Estimated by a model fitted to DFT

Formula; Space group; System; Method; Remark; Result
monoclinic hafnium oxide; P21/c; (Br_{O} + Sr_{Hf}) complex; surrogate HSE06 hybrid DFT; shallow levels aren't counted; transition level above valence band (+1/-1) 1.41 eV
hexagonal gallium nitride; -; (F_{N} + V_{N}) complex; ML-HSE06 hybrid DFT; shallow levels aren't counted; transition level above valence band (+1/0) 2.98 eV
rutile germanium dioxide; -; (La_{Ge} + Mg_{Ge}) complex; surrogate HSE06 hybrid DFT; shallow levels aren't counted; transition level above valence band (0/-1) 1.14 eV
diamond cubic silicon; Fd-3m; (Cr_{i} + Na_{i}) complex; ML-predicted HSE06 hybrid DFT; shallow levels aren't counted; transition level above valence band (+2/+1) 0.66 eV
MgO; Fm-3m; In on Mg's site next to a vacancy of O; ML-estimated HSE06 hybrid DFT; shallow levels aren't counted; transition level above valence band (+1/0) 5.75 eV
α-quartz silica; -; (Cu_{i} + Na_{i}) complex; ML-estimated HSE06 hybrid DFT; shallow levels aren't counted; transition level above valence band (+3/+2) 0.91 eV
HZO; Pc; (Mg_{Hf} + Zn_{Hf}) complex, an ordered alloy; estimated HSE06 hybrid DFT; shallow levels aren't counted; transition level above valence band (0/-1) 1.18 eV
beta-silicon nitride; -; (Nb_{Si} + O_{N}) complex; ML-predicted HSE06 hybrid DFT; shallow levels aren't counted; transition level above valence band (+2/+1) 2.17 eV
hafnon (hafnium silicate); -; (Sb_{Hf} + Ti_{Hf}) complex; ML-estimated HSE06 hybrid DFT; shallow levels aren't counted; transition level above valence band (-3/-4) 7.1 eV
zinc-blende gallium phosphide; -; (Ti_{Ga} + Cl_{i}) complex; ML-predicted HSE06 hybrid DFT; shallow levels aren't counted; transition level above valence band (+2/+1) 0.54 eV
2H-molybdenum disulfide; -; (Si_{Mo} + V_{S}) complex; ML-predicted HSE06 hybrid DFT; shallow levels aren't counted; transition level above valence band (0/-1) 0.18 eV
monoclinic zirconia; -; (Si_{O} + O_{i}) complex; estimated HSE06 hybrid DFT; shallow levels aren't counted; transition level above valence band (-2/-4) 4.11 eV
β-silicon carbide; -; (As_{C} + Cl_{i}) complex; ML-predicted HSE06 hybrid DFT; shallow levels aren't counted; transition level above valence band (+2/0) 1.51 eV
diamond (carbon); -; (Be_{C} + Be_{C}) complex; surrogate HSE06 hybrid DFT; shallow levels aren't counted; transition level above valence band (0/-1) 1.9 eV
hexagonal lanthanum oxide; -; (B_{La} + W_{La}) complex; ML-HSE06 hybrid DFT; shallow levels aren't counted; transition level above valence band (+1/0) 4.3 eV
2H-aluminum nitride; -; (V_{Al} + C_{i}) complex; surrogate HSE06 hybrid DFT; shallow levels aren't counted; transition level above valence band (+1/0) 2.37 eV